Machine-learning estimates for real and hypothetical materials (not first-principles results).

When LaFIBr (P6_3mc, no. 186) is calculated with ML-r2SCAN+rVV10 shifted to the HSE06 gap, the ideal PCE at 0.5 μm absorber thickness (direct transitions only) is 0 %.

When Co2FeNbS6 (R3, no. 146) is calculated with ML-r²SCAN, the v_F,rms is 1.6 ×10⁵ m/s.

When Mg3ScZr3 (P6_3/m, no. 176) is calculated with ML-r²SCAN, the E_form (SOC) is 0.0 eV atom⁻¹.

When Ca12Zn9GaGe2 (R-3m, no. 166) is calculated with ML-r²SCAN, the elastic constant C11 is 80 GPa.